Estimates, from a fitted model

For each compound: ML-estimated v_T [km/s]; ML-estimated atomic volume [Å³/atom]
Fe2IrO4 = 2.8 10.8
La0.97Sr0.03Si0.84Bi2.04 = 1.7 30
ErNiTe [F-43m] = 2.1 21
RbGaBi2Te5 = 1.5 35
K8Zn10.2Cu7.8Sb28 = 1.8 28
TiInS3 = 2.4 21
Sr1.96Ba0.04MgAs2 [P6_3/mmc] = 2.6 29
C2Ni = 4.3 8.3
Hf3GeC2 = 3.3 14.5
Sn0.25Pb0.75F4 = 1.9 14.2
BaSrBeP2 = 2.8 25
CaRh1.191Co0.397Ni0.302As2 = 2.5 17.2
Al0.5In1.5Se3 = 1.8 27
Zn2SnC8Cl2O8 = 2.0 18.2
YGeTe3 = 1.7 32
Sr3OF = 2.5 24